| formula | symmetry | system | method | isotopically pure lattice thermal conductivity [W/(m K)] |
|---|---|---|---|---|
| P2Te7 | P-1 | at 300 K | ML-r²SCAN+rVV10 | 0.67 |